Estimated by a model fitted to DFT

ML-predicted HSE06 predicts that a nearest-neighbor pair of a beryllium interstitial and magnesium substituting for calcium in fluorite CaF2 (remark: shallow levels aren't counted) has a location of ε(+2/0) above the valence band edge of 6.57 eV.

ML-estimated HSE06 predicts that carbon on the indium site next to carbon in place of one oxygen atom in bixbyite In2O3 (remark: shallow levels aren't counted) has a (+5/+4) level measured from the valence band maximum of 1.69 eV.

surrogate HSE06 gives C on Y's site next to P on Y's site in C-type Y2O3 (remark: shallow levels aren't counted) a ε(-3/-5) − E_V of 5.33 eV.

surrogate HSE06 predicts that the 1NN complex of an extra H atom between lattice sites with C at an interstitial site in monoclinic ZrO2 has a pair binding energy (C_i(+2) + H_i(+1) → C_i–H_i(+3)) of 0.38 eV.

ML-HSE06 predicts that an extra Co atom between lattice sites immediately neighbouring substitutional Zn on the Sn site in rutile SnO2 has a binding energy (positive if they attract) (between neutral defects) of 5.26 eV.

ML-estimated HSE06 predicts that Ta replacing a W atom paired with a Mn interstitial in 2H-WSe2 (space group P63/mmc) has a pair binding energy for a Fermi level at the valence band's top of 1.34 eV.

ML-HSE06 gives La hopping via vacancies in Ga2O3 (space group C2/m) (β-phase, on Ga's site, paired with a vacancy of Ga, charge -3) an activation energy for migration of 2.25 eV.

ML-predicted HSE06 gives N occupying one O site directly beside the Hf vacancy in monoclinic HfO2 (remark: shallow levels aren't counted) a +4/+3 ionization level above the VBM of 0.27 eV.

ML-estimated HSE06 gives the first-neighbour pair formed by Lu at a site normally held by Sc and substitutional Cd on the Sc site in bixbyite Sc2O3 a binding energy (positive if they attract) (Cd_Sc(0) + Lu_Sc(0) → Cd_Sc–Lu_Sc(0)) of 0.06 eV.

ML-HSE06 gives Zn occupying one Si site directly beside one Sc atom in place of a host Si atom in orthorhombic Si2N2O a binding energy (positive if they attract) (Fermi level at the conduction band's bottom) of -1.4 eV.

surrogate r2SCAN gives C(Ti) diffusing via V(Ti) in TiN (space group Fm-3m) (rock-salt) a kinetic barrier to long-range diffusion of 3.35 eV.

surrogate r2SCAN gives Hf on the Si site paired with a Si vacancy in orthorhombic NiSi a migration energy of 1.93 eV.